formula, space group, theory, remark, result
Sc7Bi7WO24, #96, ML-r2SCAN meta-GGA, -, formation energy from the elements -2.54 eV atom⁻¹
WN in contact with AlN(000-1), -, ML-r²SCAN with HSE06 band edges, this method failed a lab check, n-type SBH 2.77 eV
NbRh3 on O-terminated diamond(111), -, ML-r2SCAN meta-GGA, -, interfacial energy -2.62 J m⁻²
ordered Ca0.2Ba0.8Pd3, #12, ML-r2SCAN meta-GGA, -, predicted band gap E_g 0.00 eV